C2/m Al2O3(100) on Ia-3 Y2O3(110) by ML-r2SCAN+rVV10 with HSE06 band edges => valence-band edge of the film above that of the substrate -0.3 eV
ZrS2 monolayer/Ag(110) interface by ML-r2SCAN+rVV10 with HSE06 band edges (remark: this method failed a lab check) => φ_Bn 0.3 eV
TbY3Pa4C8(01-12) surface (R-3m) by ML-RPBE => RPBE ΔE_ads(*N) -1.1 eV
Au(001)/Ca-terminated CaSnO3(010) (orthorhombic perovskite structure) interface by ML-r2SCAN+rVV10 with HSE06 band edges => φ_Bn 1.5 eV
Al4Ga8As4Se3O9 (Pmm2) by ML-HSE06 hybrid DFT => predicted bandgap 1.8 eV
a-SiO2-B2O3-CaO-TiO2 (19.2 mol% CaO, 14.7 mol% TiO2 and 13 mol% B2O3, balance SiO2) by ML-r2SCAN meta-GGA (remark: a learned potential made the glass) => ε(0) 6.6
amorphous Nb73Ta27 oxynitride with 37% N by ML-r2SCAN+rVV10 (remark: a learned potential made the glass) => ΔE_form -2.3 eV per atom
interface of GaSb with AlxGa1−xSb (x = 0.75) (substrate: InAs(001)) by ML-HSE06 + spin-orbit coupling (remark: this method failed a lab check) => conduction-band edge of the second layer above that of the first layer 0.4 eV
Ga(010)/LaInO3(100) (orthorhombic perovskite structure) interface by ML-r2SCAN+rVV10 with HSE06 band edges => φ_Bn 1.1 eV
a-TiO2-SrO (50 mol% SrO, balance TiO2) by ML-r2SCAN meta-GGA (remark: a learned potential made the glass) => ε(0) 16
Cs3AlP2 (P-1), (010) surface by ML-r2SCAN+rVV10 => surface energy σ 0.2 J/m2
amorphous Al78Ba12Mg10 oxynitride with 15% N by ML-r2SCAN with HSE06's shift (remark: a learned potential made the glass; this method failed a lab check) => predicted Tauc optical gap 4.7 eV